Surrogate-model predictions

Q: What does ML-HSE06 give for the nearest-neighbour configuration of O on the C sublattice and substitutional Nb on the C site in 4H-SiC (remark: shallow levels aren't counted)?
A: The energy of the +1/0 transition below the conduction band bottom is 0.6 eV.